Neural-network predictions for materials that may not exist (not simulated directly).

| compound | space group | theory | αs (opaque sample) [%] |
|---|---|---|---|
| Ca₂AuAs₂ | C2/m | ML-r2SCAN+rVV10 | 60.2 |
| Ba₂La₄Ti₃Pd₁₈ | Cmmm | ML-DFT-r2SCAN | 46.2 |
| Ca₅Cu₂Bi | I4/mcm | ML-DFT-r2SCAN | 47.4 |
| SrH₂Ga | R3̄m | ML-DFT-r2SCAN | 62.4 |
| TaIr₄Ga₃ | I4/mmm | ML-DFT-r2SCAN | 45.8 |
| Ca₉Al₂Ir₉Pt₅ | P4̄m2 | ML-DFT-r2SCAN | 41.0 |
| MnCo₅Al₄ | P4/mmm | ML-DFT-r2SCAN | 47.4 |
| Ba₇Sr₇Bi₇As₁₀ | P2₁/m | ML-r2SCAN+rVV10 | 62.9 |